Wherever a method is named below, the value is a machine-learned estimate of what it would give, not a calculation or measurement. Some random noise has been added.

The ML-estimated r2SCAN data give the relaxed work of separation (cost per unit area of detaching the film, with the impurity on the more favourable face) for TiN(001) bonded to Pd2Si(11-21) (Fe2P structure) with 11.3 atoms/nm² of B in between (remark: not checked against measurements) as about 1.5 J/m².
For the trap binding energy (last interstitial only, all species neutral, positive if trapped) for the vacancy-dopant cluster Al2V in germanium with the Ta interstitial attached, the ML-estimated HSE06 value is about 2.6 eV.
Using ML-estimated r2SCAN, we find that the dopant segregation energy (positive if the dopant prefers the semiconductor interior to every interface site) for the N-on-Si substitution at the plane of contact between Ni2B and Si(001) (remark: an idealized interface) is -2.62 eV.
Going by ML-estimated HSE06, the complex binding energy (sum of the two neutral formation energies minus that of the neutral pair) for Ba on the Si sublattice in the first coordination shell of the Mn_i defect in zircon, ZrSiO4 should be 6.2 eV.
The bulk-to-interface segregation energy that ML-estimated r2SCAN assigns to one Se atom in place of a host Si atom at the interface that Si(110) forms with PdSi (remark: an idealized interface) is about -1.81 eV.
Checked the ML-estimated HSE06 neutral binding energy (referenced to the two isolated neutral defects, positive if pairing is favoured) for an adsorbed Nb atom as a nearest neighbour of an extra Ta atom on the monolayer in monolayer WSe2 and got 2.2 eV.
The predicted interface segregation energy (referenced to the dopant inside the semiconductor, negative if the best interface site attracts it) for an interface between V3Si (A15) and SiGe(110) containing C substituting for Si (remark: an idealized interface), using ML-estimated r2SCAN, is -0.3 eV.
According to ML-estimated r2SCAN, the relaxed separation work (lower of the values for leaving the impurity on the film or on the substrate) for W(110) in contact with rock salt-type HfC(001) across an interface containing N impurities at 5.8e14 cm⁻² (remark: not checked against measurements) equals 2.2 J/m2.
Entry for Al3Sc(111)/rock salt-type ZrC(001) with 6.8 F atoms per square nanometre between film and substrate (remark: this method has passed no lab check, and failed one on pairs that react): ML-estimated r2SCAN+rVV10 work of adhesion (energy per area to part the interface into relaxed surfaces, leaving the impurity where the energy is lower) = about 1.16 J/m².
Modelling an interstitial H atom and Cl substituting for Se on neighbouring sites in bulk 2H-WSe2 with ML-estimated HSE06, one finds that the pair binding energy (energy of the isolated neutral defects minus that of the neutral pair) is 0.1 eV.
The ML-estimated r2SCAN relaxed separation energy per unit area for the Cu(111)/MoO2(010) (tugarinovite structure) interface after the addition of B at a dose of 6.2e14 cm^-2 (remark: not checked against measurements) is 1.3 J/m2.
Using ML-estimated r2SCAN, we find that the segregation energy (energy change on moving the dopant from inside the semiconductor to its most stable interface site) for the Al-on-Ge substitution located at the Ge(110)/PtSi (MnP type) boundary (remark: an idealized interface) is -1.6 eV.
With the ML-estimated HSE06 functional, the binding energy (separated minus paired, all defects neutral) for θ-Al2O3 containing Y on the Al sublattice and Cd on the Al sublattice as nearest neighbours works out to 1.1 eV.
